At the ML-r2SCAN level, scandium niobate [P-1, no. 2] shows an incompressibility of 165 GPa. At the ML-r2SCAN+rVV10 level, Bi2Ca5O2 [P4/mmm, no. 123] shows an incompressibility of 55 GPa. At the ML-PBEsol level, Mg3La4 [P63/mmc, no. 194] shows an incompressibility of 32.7 GPa. According to ML-r2SCAN, Rh3Fe45ZnAl3 [P21/m, no. 11] has an incompressibility of 169 GPa. At the ML-r2SCAN level, K7LaIrSb7O24 [F222] shows an incompressibility of 107 GPa. According to ML-r2SCAN+rVV10, Sr2BaAs2 [Ibam] has an incompressibility of 35.1 GPa. According to ML-r2SCAN, Cs2In2Si3O10 [Fdd2] has an incompressibility of 58 GPa. According to ML-r2SCAN, vanadium(V) oxyfluoride [I41/a, no. 88] has an incompressibility of 14.0 GPa. According to ML-r2SCAN+rVV10, CuFr5O2Te [P4/mmm, no. 123] has an incompressibility of 18.4 GPa. At the ML-r2SCAN level, RhRuLaB2 [P-4m2, no. 115] shows an incompressibility of 136 GPa. At the ML-r2SCAN level, RhPd3In4 [P4/mmm] shows an incompressibility of 144 GPa. At the ML-r2SCAN level, LiHSeO3 [P-1] shows an incompressibility of 26.6 GPa.